Surrogate-model predictions for real and hypothetical materials (not calculations).

## 4H-SiC covered by a-Sc₀.₇P₀.₃O₁.₃₁N₀.₃₃
ML-r2SCAN with hybrid band edges results
remark: a learned potential made the glass; this method failed a lab check
electron tunneling barrier: 1.4 eV

## a-Ge–Se–S (17 at.% Ge, 31 at.% Se and 52 at.% S)
ML-r2SCAN+rVV10 results
remark: a learned potential made the glass
per-atom formation energy: -0.1 eV/atom

## trigonal TiS₂(0001) grown on TiO₂(110) [P4₂/mnm]
ML-r2SCAN+rVV10 with HSE06 band edges results
VBO (TiS₂ − TiO₂): 2.0 eV

## Ag₂Mn₃P₄O₁₄ in #2
ML-r2SCAN+U and HSE06 results
static relative permittivity: 9

## CaAs2O6 in P-31m, Cr on Ca's site
an ML model of the study of a defect (r2SCAN, against HSE06's band edges) results
remark: further charges may be stable
defect formation energy for a midgap Fermi level, minimized over the allowed atomic chemical potentials: 1.3 eV

## Pt(001)/SrMoO₄(001)
ML-r2SCAN+rVV10 with HSE06 band edges results
Schottky barrier height for electrons: 1.6 eV

## Zr3AlN in Cmcm
ML-r2SCAN meta-GGA results
bulk modulus: 146 GPa

## zirconium lanthanum arsenide (ZrLa₃As₂) in #107, (110) facet
ML-RPBE results
RPBE-calculated adsorption energy E_ads for CO: -2.6 eV

## AlC₂P(001) surface in #122
ML-r2SCAN meta-GGA results
E_vac − E_VBM: 5.2 eV

## a-Si–Se–S (13 at.% Si, 6 at.% Se and 81 at.% S)
ML-r2SCAN+D3 results
remark: a learned potential made the glass
ΔE_form: -0.2 eV/atom

## intermetallic SrRh₂InSn in #129
ML-r2SCAN meta-GGA results
plasma frequency: 3.9 eV

## bismuth oxide (Bi₂O₃) in #166, vacancy-mediated bismuth self-diffusion, ion charge: 3, path: the easiest
ML-r2SCAN+rVV10 on a learned potential's paths results
migration energy: 1.3 eV